Surrogate-model predictions

P2/c YTaO4(001)/P2_1/m ZrSe3(001) interface by estimated r2SCAN+rVV10 → W_sep 0.31 J/m2
bismite-type Bi2O3(010) covered by TiAl(101) by estimated r2SCAN+rVV10 (remark: this method failed a lab check: a work of adhesion's change between two substrates) → W_sep 1.7 J/m2
R-3m LiRhO2(0001)/R-3m NaScO2(0001) interface by estimated r2SCAN+rVV10 → W_sep 2.45 J/m2
Pm-3m RuAl(111)/Pa-3 PdAs2(111) interface by estimated r2SCAN+rVV10 → W_sep 4.26 J/m2